These calculated values have been blurred a little, so none is exact.

Based on approximate r2SCAN, the segregation energy relative to bulk silicon for an interfacial Pb_Ge or Pb_Si defect in the Ge/Si(001) heterostructure (1.69×10¹⁴ atoms/cm²) is estimated at about -0.1 eV.
According to approximate HSE06, the segregation energy relative to bulk silicon for an interfacial Sb_Ge or Sb_Si defect in the Ge/Si(001) heterostructure (1.69×10¹⁴ atoms/cm²) equals 0.13 eV.
Approximate r2SCAN | N in place of As or P at the interface of In0.5Ga0.5As on InP(001) (1.43×10¹⁴ per cm²) | energy to transfer the dopant from the In0.5Ga0.5As interior to the interface | about -0.16 eV
When antimony occupying germanium or silicon sites at the interface of silicon grown on (001)-oriented Si0.75Ge0.25 (1.66×10¹⁴ atoms/cm²) (remark: the alloy is an ordered stand-in) is treated with approximate HSE06, the energy to transfer the dopant from the Si0.75Ge0.25 interior to the interface is -0.01 eV.
This section concerns interfacial Sc occupying Ga or In lattice sites in the In0.5Ga0.5As/InP(001) heterostructure (1.43×10¹⁴ atoms/cm²), whose energy to transfer the dopant from the InP interior to the interface in approximate r2SCAN is -0.04 eV.
What does approximate HSE06 give for the segregation energy relative to bulk germanium of an interfacial Zn_Ge or Zn_Si defect in the Ge/Si(111) heterostructure (1.95×10¹⁴ atoms/cm²)? 0.12 eV.
In the case of Sn substituting for Ge or Si at the Si0.75Ge0.25/Si(110) heterointerface (1.19×10¹⁴ atoms/cm²) (remark: the alloy is an ordered stand-in), the segregation energy relative to bulk silicon from approximate HSE06 is about -0.11 eV.
The approximate r2SCAN prediction for the segregation energy relative to bulk silicon of Mg in place of Ge or Si at the interface of Ge on Si(110) (0.8×10¹⁴ per cm²) is -1.01 eV.
Q: What is the approximate r2SCAN energy to transfer the dopant from the GaAs interior to the interface for the GaAs/Ge(110) heterojunction with F incorporated interstitially at the interface (1.46×10¹⁴ atoms/cm²)? A: about -0.1 eV.
If you need the segregation energy relative to bulk germanium for O as an interstitial at the interface of Ge on Si(111) (1.95×10¹⁴ per cm²), approximate r2SCAN gives about -1.39 eV.
For a system consisting of interstitial F at the In0.5Al0.5P/In0.5Ga0.5P(001) interface (1.55×10¹⁴ atoms/cm²), the approximate r2SCAN energy to transfer the dopant from the In0.5Al0.5P interior to the interface is about -0.1 eV.
The short answer is that the approximate r2SCAN energy to transfer the dopant from the Si0.5Ge0.5 interior to the interface for C substituting for Ge or Si at the Si0.5Ge0.5/Si(001) heterointerface (0.84×10¹⁴ atoms/cm²) (remark: the alloy is an ordered stand-in) is about -0.1 eV.
In the approximate r2SCAN description of Al substituting for Ge at the interface between GaAs and the Ge(001) substrate (1.55×10¹⁴ atoms/cm²), the segregation energy relative to bulk germanium is about -0.70 eV.
Q: What is the approximate HSE06 energy to transfer the dopant from the GaAs interior to the interface for Si in place of Ga or In at the interface of In0.5Ga0.5P on GaAs(001) (1.56×10¹⁴ per cm²)? A: about -0.13 eV.
Based on approximate r2SCAN, the energy to transfer the dopant from the Si0.75Ge0.25 interior to the interface for S substituting for Ge or Si at the Si0.75Ge0.25/Si(110) heterointerface (0.6×10¹⁴ atoms/cm²) (remark: the alloy is an ordered stand-in) is estimated at 0.03 eV.
The approximate r2SCAN value of the energy to transfer the dopant from the GaN interior to the interface for interfacial Cd occupying Ga or In lattice sites in the In0.25Ga0.75N/GaN(0001) heterostructure (2.85×10¹⁴ atoms/cm²) (remark: a nearly equal site gives another shift) is about -0.22 eV.
For the energy to transfer the dopant from the In0.5Al0.5P interior to the interface for Cd in place of Al, Ga or In at the interface of In0.5Al0.5P on In0.5Ga0.5P(001) (0.78×10¹⁴ per cm²), the approximate r2SCAN value is about -0.14 eV.
The approximate HSE06 energy to transfer the dopant from the GaAs interior to the interface for interfacial Si occupying Al or Ga lattice sites in the AlAs/GaAs(001) heterostructure (1.56×10¹⁴ atoms/cm²) is -0.03 eV.
